Predictions of a model fitted to DFT for materials that may not exist (not simulated directly):

With ML-r2SCAN, we obtain for AlRhCoSi (space group No. 51) a shear modulus of elasticity of 93 GPa.
Calculations on Au2GaTiLa (space group No. 8) with ML-PBEsol yield a shear modulus of elasticity of 33.3 GPa.